{"formula": "zirconia", "sg": "Pna2_1, No. 33", "case": "(110) slab, from the bulk band edges", "xc": "ML-hybrid DFT (HSE06)", "ionization energy [eV]": 7.00}
{"formula": "Tl5K5Te4Br2", "sg": "C222_1, No. 20", "case": "(150) slab, from the bulk band edges", "xc": "ML-hybrid DFT (HSE06)", "ionization energy [eV]": 4.15}
{"formula": "strontium orthotitanate", "sg": "P2_1/c, No. 14", "case": "(11-2) slab, from the bulk band edges", "xc": "ML-hybrid DFT (HSE06)", "ionization energy [eV]": 6.68}
{"formula": "Nb3K2CsO9", "sg": "P4mm, No. 99", "case": "(001) slab, from the bulk band edges", "xc": "ML-DFT (r2SCAN)", "ionization energy [eV]": 3.88}
{"formula": "CrTe8Se7O32", "sg": "P1", "case": "(120) surface, from the bulk band edges", "xc": "ML-hybrid DFT (HSE06)", "ionization energy [eV]": 7.00}
{"formula": "ZnCa2N2", "sg": "I4/mmm, No. 139", "case": "(001) slab, from the bulk band edges", "xc": "ML-hybrid DFT (HSE06)", "ionization energy [eV]": 2.53}
{"formula": "cesium tetrachloroplatinate", "sg": "P4/mmm, No. 123", "case": "(111) slab, from the bulk band edges", "xc": "ML-r2SCAN+rVV10", "ionization energy [eV]": 5.66}
{"formula": "SnAg2Te3", "sg": "Cc, No. 9", "case": "(100) slab, from the bulk band edges", "xc": "ML-hybrid DFT (HSE06)", "ionization energy [eV]": 5.16}
{"formula": "barium bismuth tantalate", "sg": "Aea2, No. 41", "case": "(100) slab, from the bulk band edges", "xc": "ML-DFT (r2SCAN)", "ionization energy [eV]": 6.90}
{"formula": "AlSi2C2N", "sg": "R3m, No. 160", "case": "(11-20) slab, from the bulk band edges", "xc": "ML-DFT (r2SCAN)", "ionization energy [eV]": 5.69}
{"formula": "TlIO2F2", "sg": "Cmcm, No. 63", "case": "(111) slab, from the bulk band edges", "xc": "ML-hybrid DFT (HSE06)", "ionization energy [eV]": 7.26}
{"formula": "tantalum borate", "sg": "I-4, No. 82", "case": "(100) slab, from the bulk band edges", "xc": "ML-hybrid DFT (HSE06)", "ionization energy [eV]": 10.33}